Surrogate-model predictions

4H-SiC, complex of a phosphorus atom occupying a silicon site and a beryllium atom at an interstitial site | ML-HSE06 | energy lowering upon pairing, P_Si(+1) + Be_i(0) → P_Si–Be_i(+1): 0.29 eV
monoclinic HfO2, Te in place of one O atom beside La in place of one Hf atom | ML-HSE06 | binding energy evaluated at mid-gap: 0.58 eV